Machine-learning estimates, not calculations

[estimated r2SCAN+rVV10] orthorhombic NiSi(111)/cubic RbHgF₃(110) interface (remark: this method failed a lab check: work of separation): W_sep = 2.08 J/m^2
[estimated r2SCAN+rVV10] orthorhombic Mo₂C(010)/tetragonal GeO₂(110) interface (remark: this method failed a lab check: work of separation): W_sep = 2.11 J/m^2
[estimated r2SCAN+rVV10] Pm-3n Nb3Pt(110) on P63/mmc Ti2GaN(0001): W_sep = 4.93 J/m^2
[estimated r2SCAN+rVV10] rhombohedral Zr₃O(0001)/bcc V(100) interface: W_sep = 4 J/m^2
[estimated r2SCAN+rVV10] hexagonal Mo₂GaC(101̄0)/rhombohedral GeTe(112̄0) interface (remark: this method failed a lab check: work of separation): W_sep = 1.16 J/m^2
[estimated r2SCAN+rVV10] tetragonal ZrSiSe(001)/cubic Pd₁₆S₇(110) interface: W_sep = 1.2 J/m^2
[estimated r2SCAN+rVV10] orthorhombic In₄Se₃(010)/chalcopyrite MgGeAs₂(001) interface: W_sep = 0.57 J/m^2
[estimated r2SCAN+rVV10] cubic Ir(111)/Mn5Si3-type Y₅Si₃(0001) interface: W_sep = 4.37 J/m^2
[estimated r2SCAN+rVV10] half-Heusler ThNiSn(110)/rock-salt MgO(100) interface: W_sep = 0.71 J/m^2
[estimated r2SCAN+rVV10] cubic SrS(100)/β-PbF₂(111) interface: W_sep = 0.63 J/m^2
[estimated r2SCAN+rVV10] P6/mmm ZrB2(10-11) on Fm-3m Fe3Al(100): W_sep = 5.04 J/m^2
[estimated r2SCAN+rVV10] fcc Al(100)/CsCl-type ThTe(111) interface: W_sep = 2 J/m^2
[estimated r2SCAN+rVV10] C40 NbGe₂(101̄1)/cubic Nb₃Ge(100) interface: W_sep = 3.85 J/m^2
[estimated r2SCAN+rVV10] Pt₃Sn(111)/ε-TaN-structured TaN(101̄1) interface (remark: this method has passed no lab check, and failed one on pairs that react): W_sep = 3.05 J/m^2
[estimated r2SCAN+rVV10] tetragonal SnO₂(110)/tetragonal AgInSe₂(101) interface: W_sep = 1.09 J/m^2
[estimated r2SCAN+rVV10] hexagonal TaB₂(101̄1)/rhombohedral NiS(112̄0) interface: W_sep = 1.98 J/m^2